| Crystal | Space group | System | Functional | Remark | Result |
|---|---|---|---|---|---|
| R-3c Al2O3(11-23)/Pm-3m BaZrO3(100) interface | - | - | ML-r2SCAN+rVV10 with HSE06 band edges | - | valence band offset ΔE_v (positive if lower in the substrate) -0.80 eV |
| orthorhombic Ca4Pd3Cu | #25 | - | ML-r²SCAN | - | plasma frequency ω_p 3.84 eV |
| Li2Cu2ZrSe4 | I-42m | (001) surface | ML-r²SCAN | - | ionisation energy 4.97 eV |
| tetragonal Ti3Zn2 (110) | #127 | - | ML-r²SCAN | - | workfunction 4.03 eV |
| tetragonal K2TeO4 | #139 | - | ML-r²SCAN | without LO-TO splitting | maximum zone-center phonon frequency (no LO-TO splitting) 729 cm⁻¹ |
| triclinic MoBrCl3 | #2 | - | ML-r2SCAN+U+rVV10 | - | m_e* 5.4 m0 |
| orthorhombic Ta7Si6PtC2 | #63 | - | ML-r²SCAN | - | plasma frequency ω_p 2.86 eV |
| rhombohedral Ni3GaFeO6 | #166 | - | ML-r²SCAN | - | enthalpy of formation -1.50 eV/atom |
| RaSrO2 | R-3m | - | ML-r²SCAN | - | enthalpy of formation -2.71 eV/atom |
| monoclinic FeCoS4 (001) | #14 | - | ML-r²SCAN | - | E_surf 0.76 J m⁻² |
| Si0.56Ta0.44O2.22 glass | - | - | an ML model of a learned potential | - | mass density ρ_m 4.25 g/cm^3 |
| hexagonal SrYGe4N7 | #186 | - | ML-r²SCAN | - | static dielectric constant 15.9 |
| hexagonal La3Y3Mg3Ga6Pt2 | #187 | - | ML-r²SCAN | - | bulk modulus B_0 71 GPa |
| tetragonal K2NaMnCl6 | #87 | - | ML-r2SCAN+U | - | enthalpy of formation -1.85 eV/atom |
| Pd(001) bonded to NbC(110) (rock salt type) | - | - | ML-r2SCAN+rVV10 | this method failed a lab check | ideal work of separation (W_sep) 4.31 J m⁻² |
| tetragonal TlAsO4 | #141 | T/K = 300 | ML-r²SCAN | - | monoisotopic lattice thermal conductivity 3.4 W/(m K) |
| rhombohedral SrAl3RuF10 | #160 | - | ML-HSE | - | estimated bandgap 2.23 eV |
| rhombohedral Sb | #166 | dilute Mn solute | ML-r2SCAN+rVV10 | - | enthalpy of dissolution of the solute from its elemental form 0.63 eV |
| KTlRe2O8 | Pmn21 | - | ML-r²SCAN | - | enthalpy of formation -1.86 eV/atom |
| amorphous Si25S45Se30 | - | - | ML-r2SCAN+D3 | a learned potential made the glass | estimated energy gap excluding band tails 2.56 eV |
| tetragonal SbPd2Ga3 | #123 | - | ML-GGA-PBEsol | - | shear modulus 20.1 GPa |
| In0.375Al0.625As0.375P0.625/MgS heterojunction on GaSb(110) | - | - | ML-HSE06 + SOC | this method failed a lab check | valence band offset ΔE_v (positive if lower in the second layer) 1.92 eV |
| monoclinic B16Se15S (51-2) | #8 | - | ML-r2SCAN+rVV10 | - | ionisation energy 5.49 eV |
| orthorhombic PtAuZn2 (100) | #59 | - | an ML model of the study of adsorption in HSE06+D4 (starting from r2SCAN's structures) | - | CO adsorption energy (HSE06+D4) -1.16 eV |
| Ge0.625Si0.375/Ge0.1875Si0.8125 heterojunction on Si0.25Ge0.75(001) | - | - | ML-HSE06 + SOC | this method failed a lab check | valence band offset ΔE_v (positive if lower in the second layer) 0.22 eV |
| monoclinic La3BiNSe | #11 | - | ML-HSE | - | estimated bandgap 0.00 eV |
| orthorhombic Mn2Hf3Sn9 | #63 | - | ML-r²SCAN | - | plasma frequency ω_p 2.53 eV |
| monolayer h-BN on NbSe2 | - | - | ML-r2SCAN+rVV10 with HSE06 band edges | this method failed a lab check | n-type Schottky barrier 3.99 eV |
| monolayer TiS3 on ZrSiS | - | - | ML-r2SCAN+rVV10 with HSE06 band edges | this method failed a lab check | n-type Schottky barrier 0.33 eV |
| In0.95Ti0.05O1.525 glass | - | - | ML-r2SCAN+rVV10 | a learned potential made the glass | material density 6.77 g/cm^3 |
| K(110) bonded to SiC(11−20) (4H structure) | - | - | ML-r2SCAN+rVV10 with HSE06 band edges | - | n-type Schottky barrier 1.35 eV |
| orthorhombic Sc7Ti | #71 | - | ML-r²SCAN | - | plasma frequency ω_p 1.85 eV |